Provenance: each value below was estimated by a machine-learned model emulating the named method, and none was calculated or measured. Some random noise has been added.

The entry for delafossite-type PtCoO2(01-12) coated with Pd(001), with 8.7 H atoms per square nanometre at the boundary (remark: not checked against measurements) records the ML-r2SCAN work of separation (relaxed, with the impurity staying on whichever surface gives the lower energy) as 1.58 J/m2.
As for an interface holding F at an areal density of 3.5 nm^-2 between Bi(0001) and V-ended 211 MAX-type V2AlC(0001) (remark: this method has passed no lab check, and failed one on pairs that react), the relaxed work of adhesion with ML-r2SCAN+rVV10 comes out at 1.4 J/m².
The table lists the ML-r2SCAN+rVV10 work of adhesion (energy per area to part the interface into relaxed surfaces, leaving the impurity where the energy is lower) for Cd(0001) on B-ended CuAl2-type Ta2B(001) with Cr at 6.0 atoms per nm² where the two meet (remark: this method has passed no lab check, and failed one on pairs that react) as about 2.47 J/m2.
For a film of CoAl(110) on LiAlO2(100) (γ-LiAlO2 structure) with 4.2e14 N atoms per square centimetre at the interface (remark: not checked against measurements), we find the ML-r2SCAN impurity-modified work of separation to be about 0.47 J/m2.
The short answer is that the ML-r2SCAN relaxed work of separation (cost per unit area of detaching the film, with the impurity on the more favourable face) for the Au(111)/corundum-type Ga2O3(11-20) boundary decorated with 3.9 atoms/nm² of N (remark: not checked against measurements) is 0.03 J/m2.
In the ML-r2SCAN+rVV10 description of the Sn(100)-on-Ga-ended 211 MAX-type Ti2GaC(0001) interface carrying S impurities at 1.0e15 cm⁻² (remark: this method has passed no lab check, and failed one on pairs that react), the work of separation (relaxed, with the impurity staying on whichever surface gives the lower energy) is 0.7 J/m2.
We report the ML-r2SCAN interfacial work of separation for Cd(0001) on CoSi(110) (FeSi structure) with 4.9 atoms/nm² of N between them (remark: not checked against measurements) as 0.8 J/m2.
Based on ML-r2SCAN, the relaxed adhesion energy (work per area to split the interface, minimized over which surface keeps the impurity) for the Ta(110)/molybdenum disilicide-type MoSi2(001) interface with a sheet density of 9.8e14 F atoms per cm² (remark: not checked against measurements) is estimated at 0.07 J/m².
ML-r2SCAN puts the relaxed work of separation for WSi2(001) (molybdenum disilicide structure) covered first with 4.9 atoms/nm² of N and then with TiN(001) (remark: not checked against measurements) at 1.0 J/m².
The predicted impurity-modified work of separation for a film of Cu(111) on LiF(110) (rock salt structure) with B at 1/2 monolayer coverage at the interface (remark: not checked against measurements), using ML-r2SCAN, is 0.1 J/m2.
In the ML-r2SCAN+rVV10 description of the In(101)/baddeleyite-type ZrO2(001) boundary decorated with F at an areal density of 3.7 nm^-2 (remark: this method failed a lab check: a work of adhesion's change between two substrates), the relaxed work of separation (cost per unit area of detaching the film, with the impurity on the more favourable face) is 1.26 J/m².
For a system consisting of a film of CuZn(110) on Ni2Si(210) (Co2Si structure) with 3.2 atoms of N per square nanometre at the interface (remark: not checked against measurements), the ML-r2SCAN relaxed film-substrate work of separation is about 2.1 J/m2.
When the Al(111)-on-ε-TaN-type TaN(11-20) interface carrying 5.4 F atoms per square nanometre (remark: not checked against measurements) is treated with ML-r2SCAN, the film-substrate work of separation (including relaxation, with the impurity remaining on the surface where it is more stable) is about 1.29 J/m².
This section concerns a film of Ag(111) on α-cristobalite-type SiO2(101) with B impurities at 4.9e14 cm⁻² at the interface (remark: this method failed a lab check: a work of adhesion's change between two substrates), whose relaxed separation work in ML-r2SCAN+rVV10 is about 0.3 J/m².
Note that the ML-r2SCAN interfacial work of separation for Ir(111) on rutile-type RuO2(101) with F at a coverage of 0.73 ML between them (remark: not checked against measurements) is about 0.7 J/m2.
